ML-r²SCAN+rVV10 gives CuV5Te8 (C2/m) a largest atomic moment of 2.2 μB. ML-hybrid DFT (HSE06) predicts that Al4Rh2S9 (P63/mmc) has a predicted band gap with spin-orbit coupling of 2.0 eV.